Output of a DFT surrogate for materials that may not exist (not first-principles results)

Al$_9$Y$_2$ (No. 14)
functional: ML-r2SCAN
electrical resistivity at 300 K: 28.1 μΩ-cm

LaTiBr3F (R3m)
functional: ML-r2SCAN+D4
estimated energy band gap: 0.82 eV